| Crystal | Symmetry | Method | Bulk modulus B [GPa] |
|---|---|---|---|
| palladium indium oxide Pd5InO | #123 | ML-r2SCAN | 166 |